Predictions of a model fitted to DFT for known or invented materials (not simulated directly)

- amorphous tin tungsten oxide (Sn0.65W0.35O2.35): ML-r2SCAN with HSE06's shift (remark: a learned potential made the glass; this method failed a lab check) refractive index at 633 nm 2.00
- CrNb2Si6 (C222): ML-DFT-r2SCAN largest atomic moment 1.5 μB